crystal, symmetry, case, theory, remark, result
BP, F-43m, interstitial Cu, ML-r²SCAN with HSE06 band edges, further charges may be stable, (+/0) thermodynamic transition level above the valence band edge 1.91 eV
tetragonal Be3 Mg1 O4, #121, -, ML-DFT (r2SCAN), -, ion-clamped dielectric constant 2.94
La22GaB7O45, Cm, -, ML-DFT (r2SCAN), -, direction-averaged phonon thermal conductivity of the isotopically pure crystal at room temperature from the Boltzmann transport equation with r2SCAN 1.71 W m⁻¹ K⁻¹
SrThO3, Pnma, -, ML-DFT (r2SCAN), -, average linear thermal expansivity at room temperature 8.9 ppm/°C
aluminum nitride, F-43m, aluminum-site praseodymium, ML-r²SCAN with HSE06 band edges, further charges may be stable; 4f levels left out, (+/0) thermodynamic transition level above the valence band edge 0.85 eV
triclinic Ca1 La2 Mn1 O6, #2, -, ML-r²SCAN+U, -, effective mass of electrons 2.60 m₀
amorphous C52H48 at 2.521 g/cm³, -, -, ML-r²SCAN+rVV10, a learned potential made the glass, modulus of elasticity 427 GPa
triclinic Ge2 K3 La1 O7, #1, -, ML-DFT (r2SCAN), -, effective mass of electrons 0.51 m₀
trigonal Br2 Mg1(10-11) slab, #162, -, ML-r²SCAN+D4, -, ionization potential (IP) 7.47 eV
amorphous Hf oxynitride with 8% N, -, -, ML-r²SCAN+rVV10, a learned potential made the glass, modulus of elasticity 156 GPa
orthorhombic F5 Ga1 Mg1, #19, O atom occupying a F lattice site (OF), ML-hybrid DFT (HSE06), further charges may be stable, (+/0) thermodynamic transition level above the valence band edge 1.68 eV
amorphous GaSiTeS (atomic ratio Ga:Si:Te:S = 20:13:18:49), -, -, ML-r²SCAN+D3, a learned potential made the glass, formation energy -0.50 eV atom⁻¹
SrBe2N2, I4/mcm, -, "ML-HSE06 with spin-orbit coupling where it matters, averaged at 300 K, over all directions", -, ⟨mh*⟩ (HSE06) 1.75 m₀
monoclinic Cr1 O3, #14, -, ML-r²SCAN+rVV10, -, hole effective mass 6.6 m₀
rhombohedral In6 O12 Te1, #148, Al atom occupying a Te lattice site (AlTe), ML-DD-RSH-CAM, further charges may be stable, (0/−) thermodynamic transition level above the valence band edge 1.98 eV
bilayer PbSe, -, -, ML-r²SCAN+rVV10, this method failed a lab check, work of separation 0.359 J/m^2
Y3NbO7, P-1, -, ML-DFT (r2SCAN), -, bulk modulus K 159 GPa
"amorphous P–Si–Ge–O (14.2 at.% P, 12.4 at.% Si, 4.3 at.% Ge and 69 at.% O)", -, -, ML-r²SCAN+rVV10, a learned potential made the glass, material density 2.61 g/cc
film of Hf5Ge3(0001) on Cu2CdSiSe4(010), -, -, ML-r²SCAN+rVV10, this method failed a lab check, work of separation 2.34 J/m^2
cubic Al(110) slab, #229, -, ML-DFT (r2SCAN), -, vacuum work function 4.16 eV
cubic Mg4 N12 P6 S1, #217, Zr atom occupying a S lattice site (ZrS), ML-DD-RSH-CAM, further charges may be stable, (+/0) thermodynamic transition level above the valence band edge 4.12 eV
Ho3Tl9In5Re, R-3m, -, ML-hybrid DFT (HSE06), 4f levels left out, estimated electronic band gap 0.00 eV
Rb4Sr3Ca3Se8S4, C2, -, ML-r²SCAN+rVV10, -, bulk modulus K 32.2 GPa
monoclinic Gd1 O6 Pa1 Ra2, #8, -, ML-hybrid DFT (HSE06), -, ion-clamped dielectric constant 3.89